Rough figures, taken from calculations and perturbed at random

Task: estimate the approximate HSE06 result for substitutional N on the O sublattice next to Ta on the Hf site in HfO2 (Pca21).
Answer: (+2/+1) level measured from the valence band maximum 1.91 eV